# Machine-learning estimates for materials that may not exist (not first-principles results)

compound	symmetry	functional	abs. cross section per particle volume (small sphere in water, 400–700 nm) [μm²/μm³]
Pr2CuN	Cmcm, #63	ML-r²SCAN	21
La8GeP12Pd12Rh4	P-4m2, #115	ML-r²SCAN	17
Cu3Au4P2	P1, #1	ML-r²SCAN	14
Ca2Au2Ge	P4/mbm, #127	ML-r²SCAN	24
BaIr2Zn2	I4/mmm	ML-r²SCAN	12
TiV13Ni2Rh	Pmmn	ML-r²SCAN	10
Zr6SnAs3Si2	C2/m, #12	ML-r²SCAN	14
Y4InSn2Rh2Au	Amm2, #38	ML-r²SCAN	15
Sc5Mo2C7	R3m	ML-r²SCAN	14
YAu2Si	Cmcm, #63	ML-r²SCAN	12
SrIr4Si2	P42/mnm, #136	ML-r²SCAN	11
Ca2Au7In	P-4m2	ML-r²SCAN	29
SrLa2Ga3	R3m, #160	ML-r²SCAN	17
TiPt5Mg	P4/mmm, #123	ML-r²SCAN	8.0
CaNi3Ga2	P6/mmm	ML-r²SCAN	26
Y8InS4	I4/m	ML-r2SCAN+rVV10	24
Ga5Ru4Zn	P4/mmm	ML-r²SCAN	16
Sr2Cu6Sb5	I4/mmm	ML-r²SCAN	14
In4Au	I4/m, #87	ML-r²SCAN	6.1
Ce6Zr2Si10Pd9	Ama2, #40	ML-r²SCAN	16
TmHf3Mg6Mn2Zn19	P-1, #2	ML-r²SCAN	13
ScMg6Ga6	Immm, #71	ML-r²SCAN	8.7
Sr4Cr3Cu3P8Au2	Cc	ML-r²SCAN	12
Zr2Al8In3Pt	I4mm, #107	ML-r²SCAN	10
Nb3Al2	P-3m1, #164	ML-r²SCAN	12
Ba2La9Mg12Ir6Pd4	Immm, #71	ML-r²SCAN	19
Ni3Zn2Al8	Cmmm, #65	ML-r²SCAN	11
ZrRu2Al2	P4/nmm, #129	ML-r²SCAN	13
Tb4Ti2Nb2Fe5As8	P4mm	ML-r²SCAN	14
Mo3Nb4Ru	P4/mmm, #123	ML-r²SCAN	10
NbMn4Pd	F-43m	ML-r²SCAN	12
Ca7Ga3N2	Cmmm, #65	ML-r²SCAN	17